Values estimated by a neural network for real and hypothetical materials (not first-principles results)

monoclinic SrMg2Zn2NiPd3 in No. 3 was studied in ML-r2SCAN meta-GGA, where its intraband plasma frequency equals 4.2 eV.

Within ML-HSE06 hybrid DFT, monoclinic Rb2U2VS6 in No. 12 is found to have an estimated band-gap energy of 1.0 eV.

rhombohedral LaHf16Ga12Pt in No. 146 was studied in ML-r2SCAN meta-GGA, where its B0 equals 121 GPa.

the Ag (110)/SeO2 (100) interface was studied in ML-r2SCAN+rVV10 (remark: this method failed a lab check), where its work of separation equals 0.5 J/m2.

the PtCoO2 (01-12)/Ti3Al (20-21) interface was studied in ML-r2SCAN+rVV10 (remark: this method failed a lab check), where its work of separation equals 4.5 J/m2.

Sc4Rh3Sn in R-3m was studied in ML-r2SCAN meta-GGA, where its B0 equals 124 GPa.

A F_O center in monoclinic Al2Si2O7 in No. 15 was studied in ML-r2SCAN with HSE06 band edges (remark: further charges may be stable), where its (-1/0) thermodynamic transition level above the valence band edge equals 5.6 eV.

Within ML-r2SCAN meta-GGA, orthorhombic Ti5Rh4Au in No. 47 is found to have a shear modulus of 60 GPa.

Within ML-r2SCAN, quasi-harmonic to first order, PrSi2BiO7 in P21/c is found to have a r2SCAN-calculated average linear thermal expansivity at T = 300 K of 6 ppm/K.

Within ML-r2SCAN+rVV10, bilayer GeSe2I2 (remark: this method failed a lab check) is found to have a work of separation of 0.22 J/m2.

Within ML-r2SCAN meta-GGA, largely disordered AgPb deposited on Al2O3 (remark: a learned potential made the glass) is found to have an unrelaxed interfacial separation energy per unit area of 0.3 J/m2.

Within an ML model of a dielectric-dependent hybrid with spin–orbit coupling, PbZrO3/LaScO3 on KTa0.5Nb0.5O3(001) (remark: this method failed a lab check) is found to have a conduction band step from PbZrO3 to LaScO3 of 2.3 eV.

Within ML-r2SCAN meta-GGA, InRh(AlO3)2 in R-3 is found to have a shear modulus of 101 GPa.

Within ML-r2SCAN+rVV10 with HSE06 band edges, ZrSiSe (001)/Ta2O5 (100) (remark: this method failed a lab check) is found to have a Schottky barrier height for electrons of 0.7 eV.

Within ML-r2SCAN+U, triclinic Mn5(SeO4)(OH)8 in No. 2 is found to have an electron effective mass of 0.6 m_0.

tetragonal CaFeMgAs2 in No. 119 was studied in ML-r2SCAN meta-GGA, where its intraband plasma frequency equals 0.8 eV.